Estimated by a model fitted to DFT

zinc-blende SiGe (space group F-43m), substitutional S on the Ge site next to substitutional Mn on the Ge site, an ordered alloy by ML-estimated HSE06 -> neutral-state association energy 0.72 eV
monoclinic HfO2, one Ni atom in an interstitial position with an extra O atom between lattice sites as its nearest neighbour by surrogate HSE06 -> equilibrium binding energy at mid-gap 1.01 eV